Estimates, from a fitted model

Table. ML-estimated volume per atom [Å³/atom].
AlC5O5 (C2/c) | 15.21
Co4As2O7 (Pnma) | 11.71
intermetallic MgSrBi2 | 31.8
SCl4 | 28.2
CaZnCl4 | 25.8
KSrFeH2OF6 (P21/c) | 13.02
NaBi(GeO3)2 | 13.77
SmInTeO6 | 13.52
Cr4GeSe3 | 17.46
FeAsIr | 13.95
K3CoO4 (Pnma) | 17.80
potassium gold iodide (K3Au2I5) | 38.6
SrC6O5N2H4 | 10.92
La3O3N | 17.24
La9MnGa3SiO21 | 15.02
Mn0.6175Rh0.0325P1.07Sb1.99Te5 | 29.6
ClF7O3SeZn | 14.58
Co29Si4Ge3B10 | 9.81
Ba2La(MnS2)3 | 24.0
intermetallic TaAlTi2 | 16.94
CrSCl | 20.0
CsY(NH2)4 | 11.84
intermetallic Gd2Rh2Pb | 21.8
intermetallic BaMg2Hg2 | 27.5